Machine-learning estimates, not calculations

We ran ML-estimated HSE06 on La replacing Si complexed with H in an interstitial position in beta-silicon nitride and found that its E_bind for La_Si^- + H_i^- ⇌ (La_Si-H_i)^2- (positive if bound) is -0.21 eV. We ran ML-HSE06 on Cd replacing Hf complexed with Cr in an interstitial position in monoclinic ordered Hf0.5Zr0.5O2 [Pc] (compositionally ordered alloy) and found that its E_bind for Cd_Hf^2- + Cr_i^2- ⇌ (Cd_Hf-Cr_i)^4- (positive if bound) is 0.09 eV. When Si replacing O complexed with Sn replacing Ga in monoclinic gallium oxide is calculated with ML-estimated HSE06, the E_bind for Si_O^0 + Sn_Ga^+ ⇌ (Si_O-Sn_Ga)^+ (positive if bound) is 0.23 eV. We ran ML-predicted HSE06 on a vacancy of Hf next to interstitial Na in monoclinic HfO2 [P21/c] and found that its E_bind for neutral defects (positive if bound) is 5.92 eV. We ran estimated HSE06 on Be on B's site next to Si on N's site in h-BN [P63/mmc] and found that its E_bind for Be_B^- + Si_N^+ ⇌ (Be_B-Si_N)^0 (positive if bound) is 1.02 eV. We ran ML-estimated HSE06 on As replacing N complexed with C replacing N in wurtzite aluminum nitride [P63mc] and found that its E_bind for neutral defects (positive if bound) is 0.74 eV. We ran ML-HSE06 on Br replacing O complexed with C replacing O in quartz-type germanium dioxide and found that its E_bind for Br_O^+ + C_O^2+ ⇌ (Br_O-C_O)^3+ (positive if bound) is -0.5 eV. When substitutional Te complexed with Co in an interstitial position in diamond cubic silicon [Fd-3m] is calculated with ML-HSE06, the E_bind for Te_Si^+ + Co_i^+ ⇌ (Te_Si-Co_i)^2+ (positive if bound) is -0.22 eV. When Al on Zn's site next to Mg on Ga's site in InGaZnO4 [P2/m] (an ordered alloy) is calculated with estimated HSE06, the E_bind for neutral defects (positive if bound) is 2.99 eV. We ran ML-HSE06 on In replacing Zn complexed with the Zn self-interstitial in wurtzite zinc oxide [P63mc] and found that its E_bind for Fermi energy at the valence band edge (positive if bound) is -1.12 eV. We ran ML-predicted HSE06 on Cu replacing Zn complexed with N replacing Se in zinc-blende ZnSe and found that its E_bind for Cu_Zn^- + N_Se^- ⇌ (Cu_Zn-N_Se)^2- (positive if bound) is -0.49 eV. When Sb replacing Si complexed with Li in an interstitial position in 4H-silicon carbide is calculated with ML-predicted HSE06, the E_bind for neutral defects (positive if bound) is 1.09 eV. When La replacing Zr complexed with Cl in an interstitial position in baddeleyite (zirconia) is calculated with ML-HSE06, the E_bind for neutral defects (positive if bound) is 2.37 eV. When P replacing S complexed with Se replacing S in 2H-molybdenum disulfide is calculated with ML-HSE06, the E_bind for Fermi energy at the valence band edge (positive if bound) is -0.04 eV. When P replacing Sc complexed with Sn replacing Sc in cubic scandium oxide [Ia-3] is calculated with ML-estimated HSE06, the E_bind for P_Sc^2- + Sn_Sc^- ⇌ (P_Sc-Sn_Sc)^3- (positive if bound) is 0.53 eV. We ran surrogate HSE06 on I replacing Te complexed with Na in an interstitial position in zinc-blende cadmium telluride [F-43m] and found that its E_bind for Fermi energy at the conduction band edge (positive if bound) is -0.11 eV.